tetragonal TiNb2Zn27Ir2 [P4mm]
functional: ML-r²SCAN
unscreened plasma frequency: 3.28 eV